Machine-learning estimates (not first-principles results).

With ML-r2SCAN+rVV10 with HSE06 band edges, we obtain for BAs(110) covered by TiGe2(111) (remark: this method failed a lab check) a hole barrier of 0.44 eV.

With ML-r2SCAN+rVV10 with HSE06 band edges, we obtain for BiSe2(100) covered by NbAs2(10-1) (remark: this method failed a lab check) a hole barrier of 0.52 eV.

With ML-r2SCAN+rVV10 with HSE06 band edges, we obtain for I4/mmm TaNi2(001) on P63/mmc BN(0001) (remark: this method failed a lab check) a hole barrier of 2.88 eV.

With ML-r2SCAN+rVV10 with HSE06 band edges, we obtain for InPS4(100) covered by LaMg3(100) (remark: this method failed a lab check) a hole barrier of 2.22 eV.

Calculations on SiS2(010) covered by LaCuO3(01-12) with ML-r2SCAN+rVV10 with HSE06 band edges (remark: this method failed a lab check) yield a hole barrier of 1.74 eV.

Calculations on AlSb(110) covered by Y2BiO2(101) with ML-r2SCAN+rVV10 with HSE06 band edges (remark: this method failed a lab check) yield a hole barrier of 0.50 eV.

Calculations on orthorhombic SrZrO3(001) covered by Hf3AlN(010) with ML-r2SCAN+rVV10 with HSE06 band edges (remark: this method failed a lab check) yield a hole barrier of 4.71 eV.

Calculations on Mg2SiO4(100) covered by RuO2(110) with ML-r2SCAN+rVV10 with HSE06 band edges (remark: this method failed a lab check) yield a hole barrier of 2.22 eV.